crystal & space group & system & theory & result \\
\hline
Sc3PtGe3 & C2/m & (201) surface & ML-RPBE & adsorption energy of H by RPBE -0.27 eV \\
holmium zirconium silicide (Ho$_2$ZrSi$_2$) & P4/mbm & (211) facet & ML-r²SCAN & adsorption energy of H by r2SCAN -1.28 eV \\
strontium nickel germanide (SrNiGe) & Pnma & (100) facet & an ML model of the study of adsorption in HSE06+D4 (starting from r2SCAN's structures) & adsorption energy of OH by HSE06+D4 -1.66 eV \\
Ba3V4Ge3N8 & P-3m1 & (11-22) surface & ML-RPBE & adsorption energy of O by RPBE -1.15 eV \\
Ni-Co-Zn-Zr compound Ni$_2$Co$_2$Zn$_3$Zr & I$\bar{4}$2d & (110) facet & an ML model of the study of adsorption in HSE06 (starting from r2SCAN's structures) & adsorption energy of H by HSE06 -0.89 eV \\
calcium tin sulfide (Ca$_4$SnS$_5$) & C2/m & (112) facet & ML-RPBE & adsorption energy of O by RPBE 1.35 eV \\
Cr$_3$SiPb$_4$O$_{15}$ & Pmn2$_1$ & (010) facet & ML-RPBE & adsorption energy of C by RPBE 4.02 eV \\
rhodium oxide (Rh$_3$O$_4$) & I4$_1$22 & (100) facet & an ML model of the study of adsorption in HSE06+D4 (starting from r2SCAN's structures) & adsorption energy of H by HSE06+D4 -1.24 eV \\
tantalum selenide (Ta$_3$Se$_4$) & P6$_3$/m & (11$\bar{2}$0) facet & ML-r²SCAN & adsorption energy of H by r2SCAN -0.86 eV \\
Zr-Rh compound ZrRh & Cmcm & (010) facet & ML-RPBE & adsorption energy of S by RPBE -2.28 eV \\
Pt5TlP & P4/mmm & (111) surface & ML-r²SCAN & adsorption energy of COOH by r2SCAN -1.40 eV \\
Ti-Cu-Al compound Ti$_3$Cu$_4$Al$_2$ & I4/mmm & (211) facet & an ML model of the study of adsorption in HSE06 (starting from r2SCAN's structures) & adsorption energy of CH3 by HSE06 -0.22 eV \\
BiAs$_3$O$_6$ & Cmc2$_1$ & (010) facet & an ML model of the study of adsorption in HSE06 (starting from r2SCAN's structures) & adsorption energy of H by HSE06 1.05 eV \\
lanthanum tungsten carbide (La$_2$W$_2$C$_3$) & C2/m & (100) facet & an ML model of the study of adsorption in HSE06+D4 (starting from r2SCAN's structures) & adsorption energy of H by HSE06+D4 -1.38 eV \\
Cr-Al compound CrAl$_5$ & Cmmm & (100) facet & ML-RPBE & adsorption energy of H by RPBE -0.04 eV \\
Ba-Au-Al compound BaAu$_{11}$Al & C2/m & (110) facet & an ML model of the study of adsorption in HSE06+D4 (starting from r2SCAN's structures) & adsorption energy of H by HSE06+D4 -0.28 eV \\